Within ML-r2SCAN with HSE06's shift, amorphous Hf53Pb41Nb6 oxide (remark: a learned potential made the glass; this method failed a lab check) is found to have an estimated Tauc band gap of 3.42 eV.
Within ML-r2SCAN with HSE06's shift, amorphous Ti91Si9 oxynitride with 28% N (remark: a learned potential made the glass; this method failed a lab check) is found to have an estimated Tauc band gap of 3.22 eV.
amorphous Si58P39La3 oxide was studied in ML-r2SCAN with HSE06's shift (remark: a learned potential made the glass; this method failed a lab check), where its estimated Tauc band gap equals 7.14 eV.
Within ML-r2SCAN with HSE06's shift, a-Hf32.9Lu3.6Sr3.6O29.9N29.9 (remark: a learned potential made the glass; this method failed a lab check) is found to have an estimated Tauc band gap of 3.22 eV.
amorphous La49Hf45Y6 oxide was studied in ML-r2SCAN with HSE06's shift (remark: a learned potential made the glass; this method failed a lab check), where its estimated Tauc band gap equals 5.39 eV.
amorphous La58Lu34Al8 oxide was studied in ML-r2SCAN with HSE06's shift (remark: a learned potential made the glass; this method failed a lab check), where its estimated Tauc band gap equals 5.05 eV.
a-Al40.5Sr6.1O26.7N26.7 was studied in ML-r2SCAN with HSE06's shift (remark: a learned potential made the glass; this method failed a lab check), where its estimated Tauc band gap equals 4.00 eV.
Within ML-r2SCAN with HSE06's shift, a-Al-Si-Hf-Sn-O (cation ratio Al:Si:Hf:Sn = 30:25:24:21) (remark: a learned potential made the glass; this method failed a lab check) is found to have an estimated Tauc band gap of 4.47 eV.
a-Zr-La-Te-Al-O (cation ratio Zr:La:Te:Al = 49:42:5:4) was studied in ML-r2SCAN with HSE06's shift (remark: a learned potential made the glass; this method failed a lab check), where its estimated Tauc band gap equals 4.74 eV.
amorphous Ta80Ti13Bi7 oxide was studied in ML-r2SCAN with HSE06's shift (remark: a learned potential made the glass; this method failed a lab check), where its estimated Tauc band gap equals 4.41 eV.
Within ML-r2SCAN with HSE06's shift, a-Ge-Sr-Si-O (cation ratio Ge:Sr:Si = 67:23:10) (remark: a learned potential made the glass; this method failed a lab check) is found to have an estimated Tauc band gap of 4.57 eV.
Within ML-r2SCAN with HSE06's shift, a-Te-Si-S (24 at.% Si and 11 at.% S, balance Te) (remark: a learned potential made the glass; this method failed a lab check) is found to have an estimated Tauc band gap of 0.92 eV.
amorphous Hf40S55Te5 was studied in ML-r2SCAN with HSE06's shift (remark: a learned potential made the glass; this method failed a lab check), where its estimated Tauc band gap equals 2.69 eV.
a-Y-Ta-Mg-O (cation ratio Y:Ta:Mg = 39:33:28) was studied in ML-r2SCAN with HSE06's shift (remark: a learned potential made the glass; this method failed a lab check), where its estimated Tauc band gap equals 5.10 eV.
amorphous Si45Zn41Al14 oxide was studied in ML-r2SCAN with HSE06's shift (remark: a learned potential made the glass; this method failed a lab check), where its estimated Tauc band gap equals 4.31 eV.
a-Si-Se-Te-S (30 at.% Se, 16 at.% Te and 14 at.% S, balance Si) was studied in ML-r2SCAN with HSE06's shift (remark: a learned potential made the glass; this method failed a lab check), where its estimated Tauc band gap equals 2.00 eV.
amorphous Hf42Ta37Pb21 oxide was studied in ML-r2SCAN with HSE06's shift (remark: a learned potential made the glass; this method failed a lab check), where its estimated Tauc band gap equals 4.34 eV.
Within ML-r2SCAN with HSE06's shift, a-Si-B-Ba-Zn-O (cation ratio Si:B:Ba:Zn = 37:26:20:17) (remark: a learned potential made the glass; this method failed a lab check) is found to have an estimated Tauc band gap of 5.37 eV.
Within ML-r2SCAN with HSE06's shift, a-Te-Ge-As (36 at.% Ge and 19 at.% As, balance Te) (remark: a learned potential made the glass; this method failed a lab check) is found to have an estimated Tauc band gap of 0.49 eV.
Within ML-r2SCAN with HSE06's shift, a-W-Ta-Al-O (cation ratio W:Ta:Al = 57:22:21) (remark: a learned potential made the glass; this method failed a lab check) is found to have an estimated Tauc band gap of 4.20 eV.
amorphous Mo48La44Ta8 oxide was studied in ML-r2SCAN with HSE06's shift (remark: a learned potential made the glass; this method failed a lab check), where its estimated Tauc band gap equals 4.25 eV.
amorphous Nb65Al18Ti12Sr5 oxide was studied in ML-r2SCAN with HSE06's shift (remark: a learned potential made the glass; this method failed a lab check), where its estimated Tauc band gap equals 4.23 eV.
amorphous Al61Ca21B18 oxide was studied in ML-r2SCAN with HSE06's shift (remark: a learned potential made the glass; this method failed a lab check), where its estimated Tauc band gap equals 5.90 eV.
amorphous Sb23As11Se51S15 was studied in ML-r2SCAN with HSE06's shift (remark: a learned potential made the glass; this method failed a lab check), where its estimated Tauc band gap equals 1.42 eV.
amorphous Ta46Nb35Zr12Hf7 oxide was studied in ML-r2SCAN with HSE06's shift (remark: a learned potential made the glass; this method failed a lab check), where its estimated Tauc band gap equals 4.38 eV.
amorphous Si51Ge23B18P8 oxide was studied in ML-r2SCAN with HSE06's shift (remark: a learned potential made the glass; this method failed a lab check), where its estimated Tauc band gap equals 6.11 eV.
Within ML-r2SCAN with HSE06's shift, a-Ta-Si-Hf-O (cation ratio Ta:Si:Hf = 85:11:4) (remark: a learned potential made the glass; this method failed a lab check) is found to have an estimated Tauc band gap of 4.75 eV.
Within ML-r2SCAN with HSE06's shift, a-Te-Ge-Sb (24 at.% Ge and 21 at.% Sb, balance Te) (remark: a learned potential made the glass; this method failed a lab check) is found to have an estimated Tauc band gap of 0.51 eV.
a-Hf24.5La6.6Y5.5O56.5N7 was studied in ML-r2SCAN with HSE06's shift (remark: a learned potential made the glass; this method failed a lab check), where its estimated Tauc band gap equals 4.21 eV.
Within ML-r2SCAN with HSE06's shift, a-Ta-Ti-Zr-Ge-O (cation ratio Ta:Ti:Zr:Ge = 50:22:21:7) (remark: a learned potential made the glass; this method failed a lab check) is found to have an estimated Tauc band gap of 4.44 eV.
amorphous Sb30As12Se54Te4 was studied in ML-r2SCAN with HSE06's shift (remark: a learned potential made the glass; this method failed a lab check), where its estimated Tauc band gap equals 1.29 eV.
Within ML-r2SCAN with HSE06's shift, Sc4As metallic glass (remark: a learned potential made the glass; this method failed a lab check) is found to have an estimated Tauc band gap of 2.73 eV.